Neither calculated nor measured, every value below is a machine-learned model's estimate of what the named method would find. Some random noise has been added.

The surrogate HSE06 hybrid DFT number for the binding energy (energy released on pairing) for neutral defects of a pair made of oxygen-site arsenic and an oxygen vacancy defect in zircon-type ZrSiO$_{4}$ is 2.72 eV.
The binding energy (positive if they attract) (between neutral defects) obtained with surrogate HSE06 hybrid DFT for a defect pair of a La dopant on a N site and a Cl dopant on an O site in sinoite (Si2N2O) is 2.73 eV.
Result for cadmium incorporated on the gallium sublattice next to the sodium interstitial in alpha-gallium(III) nitride, surrogate HSE06 hybrid DFT level, binding energy of the complex (neutral pair from neutral constituents, positive means attraction): 3.61 eV.
In the case of a complex of F in an interstitial position and Mo-site Hf in molybdenite (MoS2) (P63/mmc, no. 194), the binding energy Eb (positive means attraction) for neutral pair from neutral constituents from surrogate HSE06 hybrid DFT is about 0.6 eV.
For a Co–Al defect pair (Co$_{\mathrm{i}}$–Al$_{\mathrm{i}}$) in boron nitride (F$\bar{4}$3m), surrogate HSE06 hybrid DFT gives the pairing energy for neutral defects (positive = bound) as 3.49 eV.
Density functional theory with surrogate HSE06 hybrid DFT puts the defect-pair binding energy for the nearest-neighbour configuration of substitutional In on the W site and Ni occupying one W site in ML WSe2 (remark: all defects neutral) at about 0.98 eV.
Next is the Mn(Si)-B(i) associate in 3C-SiC, where surrogate HSE06 hybrid DFT puts the binding energy Eb (energy released on pairing) for neutral defects at about 2.7 eV.
With surrogate HSE06 hybrid DFT, the E_bind (neutral defects, positive means attraction) for the F-S pair (FO–SO) in IGZO (InGaZnO4) (P2/m, no. 10, ordered alloy) is 0.2 eV.
The entry for a silver–titanium defect pair (Ag(i)–Ti(i)) in gallium antimonide-I records the surrogate HSE06 hybrid DFT E_b for neutral defects (positive means attraction) as about 0.5 eV.
Question: For an As(S)-Oᵢ pair in molybdenite (molybdenum(IV) sulfide) (P6₃/mmc), what is the association energy (neutral pair from neutral constituents, energy released on pairing) in surrogate HSE06 hybrid DFT? Answer: 0.62 eV.
The surrogate HSE06 hybrid DFT data give the binding energy (positive if they attract) (between neutral defects) for a Ni atom occupying an Al lattice site neighboring Mn at an interstitial site in θ-alumina as 3.4 eV.
Evaluating the association energy (energy released on pairing, with all species neutral) for a complex of the Ag_Mo substitutional defect and Y on the Mo sublattice at nearest-neighbour separation in ML MoSe2 with surrogate HSE06 hybrid DFT gives about 1.0 eV.
The surrogate HSE06 hybrid DFT data give the binding energy E_b for neutral defects (positive means attraction) for the N–Nb complex (N_Se–Nb_W) in 2H-tungsten(IV) selenide as 0.7 eV.
In this work, the binding energy (positive if they attract) (between neutral defects) for a Zr interstitial adjacent to substitutional Si on the O site in ceria (CeO2) at the surrogate HSE06 hybrid DFT level is about 1.17 eV.
